Estimated by a model fitted to DFT

At the ML-r2SCAN+rVV10 level, MoP2(010) (Cmc21) on YB2(10-10) (P6/mmm) shows an ideal work of separation of 2.73 J/m2.

At the ML-r2SCAN+rVV10 level, BiOBr(001) (P4/nmm) on Pb2ZrTiO6(100) (I4mm) [perovskite (110)] shows an ideal work of separation of 0.35 J/m2.

At the ML-r2SCAN+rVV10 level, BaNiF6(11-20) (R-3m) on GaN(10-10) (P63mc) shows an ideal work of separation of 1.04 J/m2.

At the ML-r2SCAN+rVV10 level, Ag2F(10-10) (P-3m1) on CuAlO2(01-12) (R-3m) (remark: this method failed a lab check: work of separation) shows an ideal work of separation of 1.32 J/m2.

At the ML-r2SCAN+rVV10 level, ZrW2(100) (Fd-3m) on Hf3Ge(100) (P42/n) shows an ideal work of separation of 4.94 J/m2.

At the ML-r2SCAN+rVV10 level, Im-3m Ta(111) on F-43m GaAs(111)B (remark: this method failed a lab check: work of separation) shows an ideal work of separation of 3.62 J/m2.

At the ML-r2SCAN+rVV10 level, PdHg(101) (P4/mmm) on Y2BiO2(101) (I4/mmm) shows an ideal work of separation of 1.09 J/m2.

According to ML-r2SCAN+rVV10, LaBr3(10-10) (P63/m) on RbTmS2(0001) (R-3m) has an ideal work of separation of 0.24 J/m2.

According to ML-r2SCAN+rVV10, Zr2Ni(211) (I4/mcm) on PtSi(101) (Pnma) has an ideal work of separation of 4.01 J/m2.

At the ML-r2SCAN+rVV10 level, BiFeO3(11-20) (R3c) on RuSb2(110) (Pnnm) shows an ideal work of separation of 0.92 J/m2.

According to ML-r2SCAN+rVV10, the WSi2(110)/Ca(111) interface (remark: this method has passed no lab check, and failed one on pairs that react) has an ideal work of separation of 2.17 J/m2.

At the ML-r2SCAN+rVV10 level, YSi2(001) (I41/amd) on V3B2(201) (P4/mbm) shows an ideal work of separation of 3.44 J/m2.

At the ML-r2SCAN+rVV10 level, Fd-3m LaRh2(111) on Fd-3m LaNi2(111) shows an ideal work of separation of 3.18 J/m2.

According to ML-r2SCAN+rVV10, In6S7(100) (P21/m) on NdGaO3(001) (Pnma) has an ideal work of separation of 0.97 J/m2.

At the ML-r2SCAN+rVV10 level, PtSn2(110) (Fm-3m) on Pb(100) (Fm-3m) shows an ideal work of separation of 1.01 J/m2.

At the ML-r2SCAN+rVV10 level, GeO2(100) (P42/mnm) on NbBO4(110) (I41/amd) shows an ideal work of separation of 1.51 J/m2.

At the ML-r2SCAN+rVV10 level, the AlPO4(10−12)/Pd(111) interface (remark: this method failed a lab check: a work of adhesion's change between two substrates) shows an ideal work of separation of 0.65 J/m2.

At the ML-r2SCAN+rVV10 level, Mo(110) (Im-3m) on Si(100) (Fd-3m) (remark: this method failed a lab check: work of separation) shows an ideal work of separation of 3.56 J/m2.

According to ML-r2SCAN+rVV10, the LaInO3(001)/NiAl(110) interface (remark: this method failed a lab check: a work of adhesion's change between two substrates) has an ideal work of separation of 2.01 J/m2.

At the ML-r2SCAN+rVV10 level, CoB(210) (Pnma) on TiAl(001) (P4/mmm) shows an ideal work of separation of 5.15 J/m2.

At the ML-r2SCAN+rVV10 level, CoGa(110) (Pm-3m) on MnBi(10-10) (P63/mmc) shows an ideal work of separation of 1.67 J/m2.

At the ML-r2SCAN+rVV10 level, ZrSiO4(100) (I41/amd) on Ba2ZnN2(110) (I4/mmm) shows an ideal work of separation of 0.75 J/m2.

At the ML-r2SCAN+rVV10 level, CoPt(001) (P4/mmm) on Cu2SiSe3(010) (Cc) (remark: this method failed a lab check: work of separation) shows an ideal work of separation of 2.75 J/m2.

At the ML-r2SCAN+rVV10 level, Fm-3m Pt(100) on R-3m Ca2AsI(10-14) (remark: this method failed a lab check: work of separation) shows an ideal work of separation of 2.21 J/m2.

According to ML-r2SCAN+rVV10, SnS2(0001) (P-3m1) on WS2(0001) (P63/mmc) has an ideal work of separation of 0.27 J/m2.

According to ML-r2SCAN+rVV10, Pm-3m HoRh(110) on P21/m TaSe3(001) has an ideal work of separation of 2.14 J/m2.

At the ML-r2SCAN+rVV10 level, RuO2(110) (P42/mnm) on K2Pt(110) (Fm-3m) (remark: this method failed a lab check: work of separation) shows an ideal work of separation of 1.27 J/m2.

At the ML-r2SCAN+rVV10 level, Cr5B3(112) (I4/mcm) on TaAs(101) (I41md) shows an ideal work of separation of 3.97 J/m2.

According to ML-r2SCAN+rVV10, the B-terminated Mo2B(001)/Fe(110) interface (remark: this method has passed no lab check, and failed one on pairs that react) has an ideal work of separation of 4.69 J/m2.

At the ML-r2SCAN+rVV10 level, Er(10-10) (P63/mmc) on NaScO2(10-11) (R-3m) (remark: this method failed a lab check: work of separation) shows an ideal work of separation of 1.52 J/m2.

At the ML-r2SCAN+rVV10 level, Ca(001) on Sr-ended SrVO3(001) (cubic perovskite structure) (remark: this method has passed no lab check, and failed one on pairs that react) shows an ideal work of separation of 0.85 J/m2.

According to ML-r2SCAN+rVV10, I4/mmm BaO2(001) on I4/mmm Ba4As2O(001) has an ideal work of separation of 0.66 J/m2.